Machine-learning estimates, not calculations

{"compound": "monoclinic HfO2", "space_group": "P21/c", "system": "Cd on Hf's site next to interstitial O", "method": "ML-HSE", "remark": "shallow levels aren't counted", "transition level above valence band (-1/-2) [eV]": 1.66}
{"compound": "HfZrO4", "space_group": "Pc", "system": "Al on Zr's site next to interstitial Fe, an ordered alloy", "method": "surrogate HSE", "remark": "shallow levels aren't counted", "transition level above valence band (+2/+1) [eV]": 2.27}
{"compound": "wurtzite GaN", "space_group": "P6_3mc", "system": "beryllium-tantalum pair (Be_i–Ta_Ga)", "method": "ML-estimated HSE", "remark": "shallow levels aren't counted", "transition level above valence band (+4/+2) [eV]": 1.64}
{"compound": "α-quartz SiO2", "space_group": "P3221", "system": "Be on Si's site next to Ga on Si's site", "method": "surrogate HSE", "remark": "shallow levels aren't counted", "transition level above valence band (-1/-2) [eV]": 3.21}
{"compound": "A-La2O3", "system": "strontium-chlorine pair (SrLa–ClO)", "method": "surrogate HSE", "remark": "shallow levels aren't counted", "transition level above valence band (-1/-2) [eV]": 5.23}
{"compound": "Cu2O", "space_group": "Pn-3m", "system": "La on Cu's site next to Zr on Cu's site", "method": "surrogate HSE", "remark": "shallow levels aren't counted", "transition level above valence band (+3/+2) [eV]": 0.64}
{"compound": "diamond cubic Si", "space_group": "Fd-3m", "system": "bromine-arsenic pair (BrSi–AsSi)", "method": "ML-predicted HSE", "remark": "shallow levels aren't counted", "transition level above valence band (+1/0) [eV]": 0.8}
{"compound": "CaF2", "space_group": "Fm-3m", "system": "Mg on Ca's site next to interstitial C", "method": "ML-predicted HSE", "remark": "shallow levels aren't counted", "transition level above valence band (0/-1) [eV]": 6.23}
{"compound": "beta-Ga2O3", "space_group": "C2/m", "system": "fluorine-chlorine pair (F_i–Cl_O)", "method": "ML-predicted HSE", "remark": "shallow levels aren't counted", "transition level above valence band (+2/+1) [eV]": 0.34}
{"compound": "cubic BN", "system": "fluorine-gallium pair (F_i–Ga_N)", "method": "ML-HSE", "remark": "shallow levels aren't counted", "transition level above valence band (-2/-3) [eV]": 4.8}
{"compound": "4H-SiC", "system": "arsenic-arsenic pair (AsSi–AsC)", "method": "surrogate HSE", "remark": "shallow levels aren't counted", "transition level above valence band (+1/0) [eV]": 2.65}
{"compound": "monoclinic ZrO2", "space_group": "P21/c", "system": "Li on Zr's site next to interstitial O", "method": "ML-estimated HSE", "remark": "shallow levels aren't counted", "transition level above valence band (+1/0) [eV]": 1.19}